compound; symmetry; case; method; frequency below which heat is carried (50%) [cm-1]
FeSbO3; P21/c, No. 14; calculated at 300 K; ML-r²SCAN+U; 41.8